Estimates, from a fitted model

# ML-estimated melting temperature T_m [K]; ML-estimated bulk modulus [GPa]; ML-estimated thermal conductivity k [W/(m K)]; ML-estimated Debye temperature [K]; ML-estimated highest phonon frequency [meV]
LiGdF4 1156 78 4.3 360 58
NaMgI3 704 18 0.60 150 31
Ga2Rh 1217 140 22 360 33
PtF2 1049 110 9 220 58
Lu3B4 2184 140 34 460 91
MnO4Sm2 2064 140 2.7 390 74
Na2NbCr5O11 2060 160 3.5 580 93
CeC 2133 90 11 290 81
Ce0.32Na0.68S 1316 40 1.8 280 39
MnAl2 (P63/mmc) 1422 100 18 530 47
K9Y3PbI2Br18 864 14 0.43 140 25
LaRb2Br5 914 16 0.60 150 20
Ag2Pt5 1581 220 50 250 25
Ni2As 1278 170 14 300 35
La0.6Ce0.4Tl 1439 50 11 140 15
CeMg2 1048 38 12 240 30
BaBrCl 1115 32 1.0 200 22
Cd2Ge 711 59 12 230 18
MgP (Pnma) 1470 63 3.7 470 51
FeH2 897 120 21 640 200
Ba3MoO6 (Fm-3m) 1946 90 1.3 270 95
P2S5 549 10 3.6 210 78
KLa(CN2)2 1253 54 3.2 320 250
AuTc 1673 210 43 290 23